Compound, Symmetry, System, Theory, Result
CuBe8Al7Ge8N24, P1, -, ML-r²SCAN, energy of the lowest non-ferromagnetic order relative to the ferromagnetic state -1 meV per magnetic atom
Sc6Ta, C2/m, -, ML-r²SCAN, net magnetization 0.00 μB per atom
MgNbCuPd3, P-31m, -, ML-r²SCAN, interband contribution to ε2 at 1.25 eV 28
Co2O3F3, Cm, -, ML-r²SCAN+U+rVV10, gap to the next-higher conduction band in the same spin channel 0.2 eV
TaW2Se2S4, P3m1, -, ML-r²SCAN+rVV10, average interband ε₂ between 800 and 2500 nm 1
YBiO3, R3c, T = 300 K, ML-r²SCAN, frequency at 90% cumulative lattice thermal conductivity 152 cm⁻¹
BaZnAs2O7, P21/c, -, ML-r²SCAN, frequency of the highest phonon mode 940 cm⁻¹
Ti2Au3C, P-3m1, -, ML-r²SCAN, modulus of elasticity 128 GPa